Estimated by a model fitted to DFT

## anatase (TiO2), nearest-neighbour pair of a single K interstitial and a single N atom replacing O
ML-estimated HSE06 results
energy gain upon N_O(-1) + K_i(+1) → N_O–K_i(0): 0.05 eV

## Si2N2O in Cmc21, Ga on Si's site next to Hf on Si's site
ML-predicted HSE06 results
remark: shallow levels aren't counted
thermodynamic charge transition level (+1/0) from the valence band: 0.08 eV

## rutile SnO2 in P42/mnm, complex of substitutional tantalum on the tin sublattice and interstitial manganese
surrogate HSE06 results
remark: shallow levels aren't counted
ε(+3/+2) referenced to the valence band edge: 1.67 eV

## zinc-blende GaAs in F-43m, S on As's site next to interstitial N
estimated HSE06 results
energy lowering upon pairing, S_As(+1) + N_i(-1) → S_As–N_i(0): 0.88 eV

## wurtzite BeO in P63mc, Li on the Be sublattice and the Se_O substitutional defect on neighbouring sites
ML-predicted HSE06 results
remark: shallow levels aren't counted
transition level below conduction band (+1/0): 7.42 eV

## zinc-blende AlAs, Cl-on-As substitution and Zr occupying one Al site side by side
ML-predicted HSE06 results
remark: shallow levels aren't counted
+3/+2 ionization level above the VBM: 0.69 eV

## rhombohedral LaAlO3 in R-3c, substitutional P on the La site immediately neighbouring Ba substituting for La
ML-predicted HSE06 results
charge-conserving binding energy for Ba_La(+1) + P_La(+2) → Ba_La–P_La(+3): 0.65 eV

## zinc-blende ZnTe, C_i with charge -2
ML-predicted r2SCAN results
activation energy for migration: 0.76 eV

## polar orthorhombic HfO2, nearest-neighbour configuration of a single Ta atom replacing Hf and substitutional Cd on the Hf site
ML-predicted HSE06 results
binding energy (positive if they attract) (Cd_Hf(-2) + Ta_Hf(-2) → Cd_Hf–Ta_Hf(-4)): -0.29 eV

## α-quartz SiO2, Al on Si's site next to interstitial Cr
ML-estimated HSE06 results
remark: shallow levels aren't counted
ε(+1/0) above the valence band maximum: 3.84 eV

## cuprite Cu2O, 1NN complex of a single Sc atom replacing Cu with N substituting for O
ML-estimated HSE06 results
binding energy when E_F lies at the valence band's top: 0.9 eV

## HfSiO4 in I41/amd, tin in place of one silicon atom paired with tungsten at a hafnium site
ML-HSE06 results
remark: shallow levels aren't counted
E(+2/+1) − E_VBM: 2.92 eV

## wurtzite GaN, one Ni atom in an interstitial position paired with one As atom in place of a host N atom at nearest-neighbour distance
estimated HSE06 results
binding energy (positive if they attract) (As_N(0) + Ni_i(0) → As_N–Ni_i(0)): 0.29 eV

## beta-Si3N4, single Sn atom replacing Si in the first coordination shell of La substituting for Si
surrogate HSE06 results
binding energy (positive if they attract) (between neutral defects): 0.17 eV

## wurtzite ZnO in P63mc, Al on Zn's site next to Fe on Zn's site
surrogate HSE06 results
remark: shallow levels aren't counted
distance of the +2/+1 level below the conduction band: 1.22 eV

## α-Al2O3 in R-3c, Lu on Al's site next to interstitial N
ML-predicted HSE06 results
remark: shallow levels aren't counted
transition level above valence band (0/-1): 3.63 eV